Surrogate-model predictions

Q: What does ML-r2SCAN+rVV10 give for Bi(0001) bonded to CaZrO₃(001) (orthorhombic perovskite structure) (remark: this method failed a lab check: a work of adhesion's change between two substrates)?
A: The work of separation W_sep is 0.37 J/m².

Q: What does ML-r2SCAN+rVV10 give for P6₃/mmc Zr(101̄1)/Fm3̄m Rb₂Se(111) (remark: this method failed a lab check: work of separation)?
A: The work of separation W_sep is 0.64 J/m².

Task: estimate the ML-r2SCAN+rVV10 result for Pnma HfSi(210) on Fd-3m Y2Ti2O7(100) (remark: this method failed a lab check: work of separation).
Answer: work of separation W_sep 1.18 J/m²

Task: estimate the ML-r2SCAN+rVV10 result for P4/mmm CuAu(110)/Cmcm SrSn(111).
Answer: work of separation W_sep 1.88 J/m²

Task: estimate the ML-r2SCAN+rVV10 result for Pnma Nb2C(100) on Pnma SrCaGe(101) (remark: this method failed a lab check: work of separation).
Answer: work of separation W_sep 2.14 J/m²

Task: estimate the ML-r2SCAN+rVV10 result for Cmcm YGe(001)/Fm3̄m HgPo(100).
Answer: work of separation W_sep 1.46 J/m²

Q: What does ML-r2SCAN+rVV10 give for Fm-3m Pd(110) on Pm-3m NbIr3(110)?
A: The work of separation W_sep is 6.07 J/m².

Task: estimate the ML-r2SCAN+rVV10 result for I4/mcm TiSb₂(101)/P6₃/mmc Ti₂InN(0001).
Answer: work of separation W_sep 3.52 J/m²

Task: estimate the ML-r2SCAN+rVV10 result for P2/c GdTaO₄(001)/P4/nmm BiOF(001).
Answer: work of separation W_sep 1.26 J/m²

Q: What does ML-r2SCAN+rVV10 give for P4₁32 Mo₃Al₂C(100)/P6₃/mmc Hf(101̄0)?
A: The work of separation W_sep is 4.53 J/m².

Q: What does ML-r2SCAN+rVV10 give for I4/mcm CsN₃(100)/R3̄m CdCl₂(0001)?
A: The work of separation W_sep is 0.2 J/m².

Q: What does ML-r2SCAN+rVV10 give for P6/mmm ThIr5(10-10) on Fm-3m Ca(100)?
A: The work of separation W_sep is 3.17 J/m².